Approximate values from a learned model (not first-principles results).

Calculations on copper containing dissolved magnesium at 600 kelvin with ML-DFT (r2SCAN) yield a Gibbs energy of GB segregation of -0.46 eV.
With ML-r²SCAN with HSE06 band edges, we obtain for interstitial Cd in Ba6Ca5Ta4Cd21O42 (P3m1) (in the growth that favours it most) (remark: further charges may be stable) a formation energy with the Fermi level at midgap of 0.37 eV.
With ML-DFT (r2SCAN), we obtain for amorphous (P2O5)0.176(ZrO2)0.318(HfO2)0.306(SiO2)0.2 (remark: a learned potential made the glass) a static relative permittivity of 10.1.
With ML-r²SCAN+rVV10 with HSE06 band edges, we obtain for a Ti3AlN(110) contact to RbI(110), coincidence cell 4 (remark: this method failed a lab check) an n-type Schottky barrier of 0.71 eV.
With ML-r²SCAN+rVV10 with HSE06 band edges, we obtain for SnS2 monolayer contacted by Td-WTe2 (remark: this method failed a lab check) an n-type Schottky barrier of 0.26 eV.
Calculations on Pd5B2 on ZnTe(001) with ML-DFT (r2SCAN) yield a γ_int of 0.72 J m-2.
With ML-r²SCAN and r²SCAN+rVV10, we obtain for Cd8Te7S (P42/mmc) an ε(0) of 10.5.
With ML-RPBE, we obtain for the (0001) surface plane of hexagonal ScTi2GeN2 (P63/mmc, hexagonal) a DFT (RPBE) adsorption energy for H* of -1.23 eV.